Within ML-r2SCAN on a learned potential's paths, Te vacancy ($\mathrm{V_{Te}}$) diffusion in Li$_{6}$SbTe$_{2}$ (#164) (path: the easiest) is found to have a migration barrier of 1.44 eV.
Within ML-r2SCAN+U, the (100) surface plane of Fr$_{2}$Cu(SeO$_{4}$)$_{2}$·6H$_{2}$O (#14) (from the bulk band edges) is found to have an ionization potential of 6.04 eV.
a-Y$_{25.9}$Ta$_{6.8}$P$_{3.2}$O$_{64}$ was studied in ML-r²SCAN (remark: a learned potential made the glass), where its ε$_{s}$ equals 17.8.
The (100) surface plane of intermetallic YGa (#221) was studied in ML-r²SCAN, where its vacuum work function equals 3.92 eV.
Zn$_{24}$H$_{26}$Br$_{2}$Si$_{2}$ (#19) was studied in ML-HSE, where its predicted band gap equals 2.37 eV.
Within ML-r²SCAN, the a-HfO$_{2}$/ZnAl interface (remark: a learned potential made the glass) is found to have an unrelaxed work of separation of 1.84 J/m2.
the KTaO$_{3}$/PbSnO$_{3}$ heterojunction on KNbO$_{3}$(001) was studied in an ML model of a dielectric-dependent hybrid + SOC (remark: this method failed a lab check), where its VBO (first layer relative to the second layer) equals -0.59 eV.
Ti$_{6}$SAl (#123) was studied in ML-r²SCAN, where its compression modulus equals 123 GPa.